Properties predicted by machine learning for materials that may not exist (not first-principles results).

At the ML-r2SCAN+U and HSE06 level, Mn2FeTa2O8 [C2/c] shows an ε_inf of 4.40.

At the ML-r2SCAN level, ZnAl3 [I4/mmm] (remark: without LO-TO splitting) shows a highest optical phonon frequency at Γ of 308 1/cm.

At the ML model of a dielectric-dependent hybrid + spin-orbit coupling level, β-Al0.5In0.5GaO3/β-AlGaO3 on β-Al1.25In0.5Ga0.25O3(010) (remark: this method failed a lab check) shows a barrier height for electrons going from β-Al0.5In0.5GaO3 to β-AlGaO3 of 1.16 eV.

According to ML-PBEsol, Y3Ag2Al4 [P63] has a formation energy from the elements of -0.46 eV atom⁻¹.

According to ML-r2SCAN, an amorphous SiO2/HfO2 stack with an oxide layer whose cations are 50% dysprosium and 50% zirconium (remark: a learned potential made the glass; this method failed a lab check; the HfO2 is largely crystalline) has a Vth change of -0.233 V.

At the ML-r2SCAN+rVV10 level, a two-layer VOCl2 slab (remark: this method failed a lab check) shows a work of separation of 0.215 J/m2.

At the ML-r2SCAN+rVV10 level, a-AsSbTeSe (atomic ratio As:Sb:Te:Se = 21:33:39:7) (remark: a learned potential made the glass) shows a formation energy relative to the pure elements of 0.04 eV atom⁻¹.

According to ML-r2SCAN+rVV10, Ta5Fe4Te6Pt5 [Cmcm] has an estimated E_gap of 0.00 eV.

According to ML-HSE06, PaMnCAs [P4/nmm] has an estimated E_gap of 0.00 eV.

At the ML model of the study of a defect (r2SCAN, against HSE06's band edges) level, antimony on the hafnium site (Sb_{Hf}) in MgHfN2 [I41/amd] (remark: further charges may be stable) shows a defect formation enthalpy at mid-gap EF under the growth conditions most favourable to the defect of 1.96 eV.

At the ML-r2SCAN level, Pt with Zr in solid solution (800 K) shows a grain-boundary segregation free energy ΔG_seg of -0.15 eV.

According to ML-r2SCAN with HSE06 band edges, Be on B's site in BaBPO5 [P3221] (in the growth that favours it most) (remark: further charges may be stable) has a defect formation enthalpy with the Fermi energy at midgap of -1.03 eV.

At the ML-HSE06 level, CsMoH6 [R-3] shows an estimated E_gap of 1.08 eV.

According to ML-r2SCAN+rVV10, a (0 0 1)-oriented surface of TlFeI4 [P21/c] has a surface energy γ of 0.14 J/m2.

According to ML-r2SCAN with HSE06's shift, a-Mg–Y–Si–O (20 at.% Mg, 14.9 at.% Y, 7.6 at.% Si and 57.5 at.% O) (remark: a learned potential made the glass; this method failed a lab check) has an estimated optical band gap Eg from the Tauc plot of 5.43 eV.

According to ML-r2SCAN+rVV10 with HSE06 band edges, Fm-3m PtIn2(111) on P63/mmc MoS2(0001) (remark: this method failed a lab check) has an n-type Schottky barrier height of 0.42 eV.

At the ML-r2SCAN level, Ac3Hf8SiN10 [P63/mmc] shows a modulus of rigidity of 128 GPa.

At the ML-r2SCAN+U+rVV10 level, ordered Rb0.5K0.5FeBr4 [Cmc21] shows an estimated E_gap of 2.20 eV.

At the ML-r2SCAN level, Ag2Cr2SiS6 [C2/m] shows an estimated E_gap of 1.71 eV.

According to ML-r2SCAN, TaCoSi2 [P1] has a formation energy from the elements of -0.45 eV atom⁻¹.

At the ML-HSE06 + spin-orbit coupling level, the interface of ZnTe0.5625Se0.4375 with Hg0.4375Cd0.5625Se0.75Te0.25, (001) orientation, at the in-plane lattice constant of CdSe (remark: this method failed a lab check) shows a barrier height for electrons going from ZnSe0.4375Te0.5625 to Hg0.4375Cd0.5625Se0.75Te0.25 of -1.25 eV.

According to ML-r2SCAN, CrZnB2 [Pmc21] has a formation energy from the elements of -0.12 eV atom⁻¹.

At the ML-r2SCAN level, the (01-11) surface of MgZrAs2 [P3m1] shows a surface energy γ of 0.69 J/m2.

At the ML-r2SCAN level, an ErPt2/Si(110) stack, with segregated Bi shows an interfacial energy of 0.37 J/m2.

At the ML-r2SCAN+rVV10 with HSE06 band edges level, R-3m Bi2GeTe4(0001) on Fm-3m PbF2(111), fit 3 shows a barrier height for holes going from Bi2GeTe4 to PbF2 of 2.39 eV.

At the ML model of a dielectric-dependent hybrid + spin-orbit coupling level, the interface of SrTi0.5Sn0.5O3 with Na0.5K0.5SbO3, (001) orientation, at the in-plane lattice constant of SrTiO3 (remark: this method failed a lab check) shows a barrier height for holes going from SrSn0.5Ti0.5O3 to K0.5Na0.5SbO3 of 0.35 eV.

At the ML-r2SCAN with HSE06 band edges level, a Ti3AlC2/Cd2SeTe(001) stack (remark: this method failed a lab check) shows an n-type Schottky barrier height of -0.11 eV.

According to ML-r2SCAN+D3, a-GeSbTeSeS (atomic ratio Ge:Sb:Te:Se:S = 39:4:16:37:4) (remark: a learned potential made the glass) has an estimated Eg excluding tail states of 1.32 eV.

At the ML-r2SCAN with HSE06's shift level, amorphous La61Si24Ti15 oxide (remark: a learned potential made the glass; this method failed a lab check) shows an estimated optical band gap Eg from the Tauc plot of 4.80 eV.

At the ML-r2SCAN level, VCo4Zn3 [P4/mmm] shows a bulk modulus B of 158 GPa.

According to ML-r2SCAN, Nb8Si11Sb5 [I4/m] has a modulus of rigidity of 107 GPa.

According to ML-r2SCAN+rVV10 with HSE06 band edges, Fm-3m Li2S(111) on P63mc ZnS(0001)A [4H polytype] has a barrier height for holes going from Li2S to ZnS of 0.33 eV.